Neural-network predictions for materials that may not exist.

When melt-quenched amorphous Ta14.2Ti9Si7.7O69 is calculated with ML-r2SCAN+rVV10 (remark: a learned potential made the glass), the formation energy is -3.07 eV atom⁻¹.

When ML MoSe2/TiSe2 is calculated with ML-r2SCAN+rVV10, the work of adhesion W_adh for rigid separation is 0.28 J/m^2.

We ran ML-r²SCAN on a neutral oxygen vacancy defect (Vac_O) in LiRhO2 (space group Pna2_1, No. 33) (O-rich growth conditions) and found that its defect formation energy is 3.17 eV.

When Ag2Sc2HfS6 (space group P-31m, No. 162) (T/K = 300) is calculated with ML-r²SCAN, the lattice thermal conductivity κ_pure of isotopically pure material is 1.08 W/(m·K).

When germanium on the sulfur site (Ge_S) in Bi2GeS5 (space group Pbca, No. 61) is calculated with ML-HSE06 (remark: further charges may be stable), the acceptor level (0/-1) above Ev is 1.48 eV.

When the (0001) facet of AgPt2S3 (space group P-3m1, No. 164) is calculated with ML-r2SCAN+rVV10, the ionization potential (IP) is 5.19 eV.

When interstitial magnesium (Mg_i) diffusion in MgGeO3 (magnesium metagermanate) (space group R-3c, No. 167) (ion charge: 3, path: the easiest) is calculated with ML-r2SCAN on a learned potential's paths, the activation barrier for hopping is 1.26 eV.

We ran ML-HSE06+SOC on the interface of Al0.375Ga0.625As0.375P0.625 with Al0.1875Ga0.8125As0.875P0.125 on a (001) GaAs substrate (remark: this method failed a lab check) and found that its VBO (Al0.375Ga0.625As0.375P0.625 relative to Al0.1875Ga0.8125As0.875P0.125) is -0.25 eV.

When CdCoS2 (space group R3m, No. 160) (T/K = 300) is calculated with ML-r2SCAN+rVV10, the lattice thermal conductivity κ_pure of isotopically pure material is 10.9 W/(m·K).

We ran ML-r2SCAN+rVV10 on two-layer Zr2PS2 (remark: this method failed a lab check) and found that its ideal work of separation is 0.327 J/m^2.

We ran ML-r²SCAN on crystalline Pt3Tc/a-Al2O3 (remark: a learned potential made the glass) and found that its work of adhesion Wad for rigid separation is 1.56 J/m^2.

We ran ML-r2SCAN+rVV10 on hexagonal MoP (10-10) on top of cubic SrF2 (111) (remark: this method failed a lab check) and found that its work of separation W_sep is 0.38 J/m^2.

We ran ML-r²SCAN on LaTa3O6 (space group P63/mcm) and found that its electron band mass is 1.61 m0.

We ran ML-r²SCAN on Sc12In2Fe10P4Ir (space group P4/mmm, No. 123) and found that its G is 53 GPa.

We ran ML-r2SCAN+rVV10 with HSE06 band edges on tetragonal SrS2 (001) with a cubic Cu3TaSe4 (110) overlayer, fit 2 and found that its VBO (Cu3TaSe4 relative to SrS2) is 0.13 eV.

We ran ML-RPBE on the (011) facet of Fe3Ga (space group Pnma, No. 62) and found that its energy of carbon adsorption with the revised Perdew–Burke–Ernzerhof (RPBE) functional is 1.78 eV.

We ran ML-r2SCAN+rVV10 with HSE06 band edges on P63mc AlN(11-20) on P-3m1 CaZn2As2(10-11) and found that its VBO (AlN relative to CaZn2As2) is -2.74 eV.

When Zn2MnPd2O8 (space group C2/m, No. 12) is calculated with ML-HSE06, the predicted band-gap energy is 2.58 eV.

When InAl3Sb4 (space group P-43m, No. 215) is calculated with ML-r2SCAN+rVV10, the average linear thermal expansion coefficient at 300 K is 4.8 ppm/K.

When AlP (001) contacted by ScSe is calculated with ML-r²SCAN, the interface energy E_int is 0.25 J/m^2.

When a neutral chromium vacancy defect (Vac_Cr) in ZnCr2Te4 (space group Fd-3m, No. 227) (Cr-rich growth conditions) is calculated with ML-r²SCAN, the defect formation energy is 2.68 eV.

When cubic LaRu2 (111) on top of tetragonal Na2HgO2 (110) is calculated with ML-r2SCAN+rVV10 (remark: this method failed a lab check), the work of separation W_sep is 2.19 J/m^2.

We ran ML-RPBE on the (011) facet of SnCu6 (space group Pnma, No. 62) and found that its energy of oxygen adsorption with the revised Perdew–Burke–Ernzerhof (RPBE) functional is 0.92 eV.

We ran ML-HSE06+SOC on Hg0.3125Cd0.4375Mg0.25S/Zn0.8125Mg0.1875S0.875Te0.125 on Si0.25Ge0.75(001) (remark: this method failed a lab check) and found that its CBO (Zn0.8125Mg0.1875S0.875Te0.125 relative to Hg0.3125Cd0.4375Mg0.25S) is 1.13 eV.

We ran ML-r2SCAN+rVV10 on a film of Cr (110) on CuAl2-structured Ta2B (101) (remark: this method failed a lab check) and found that its work of separation W_sep is 4.35 J/m^2.

When rhombohedral LiNbO3 (11-20) with a cubic CaSe (100) overlayer is calculated with ML-r2SCAN+rVV10 with HSE06 band edges, the VBO (CaSe relative to LiNbO3) is 3.20 eV.

We ran ML-r2SCAN+rVV10 on melt-quenched amorphous Si19.8B11.1Ta5O54.4N9.6 (remark: a learned potential made the glass) and found that its density ρ is 3.16 g/cc.

When orthorhombic InI (111) with an orthorhombic Ca2Ge (100) overlayer is calculated with ML-r2SCAN+rVV10 with HSE06 band edges, the VBO (Ca2Ge relative to InI) is 0.86 eV.

When In2AsP (110) contacted by NbAu2 is calculated with ML-r²SCAN, the interface energy E_int is 0.94 J/m^2.

We ran ML-RPBE on the (001) facet of Li4RhH5 (space group I4/m, No. 87) and found that its electron work function is 2.88 eV.

We ran ML-r²SCAN on the (001) facet of Ca12In3GaAs3P9 (space group P-4m2, No. 115) and found that its ionization potential (IP) is 3.16 eV.

When YIr2P2 (space group I4/mmm, No. 139) is calculated with ML-r²SCAN, the room-temperature resistivity is 46.0 μΩ·cm.